Approximate values from a learned model for known or invented materials (not simulated directly)

When MoCoAlLiF10 (P-4n2, No. 118) is calculated with ML-r²SCAN+U shifted to the HSE06 gap, the optical anisotropy Δn in the long-wavelength limit is 0.0137.

When Nb2MnAl2 (P4/mbm) is calculated with ML-DFT-r2SCAN, the density ρ is 6.08 g/cm3.